Machine-learning estimates for real and hypothetical materials (not first-principles results):

BaCSeS4 (No. 62) by ML-HSE → estimated electronic band gap 2.55 eV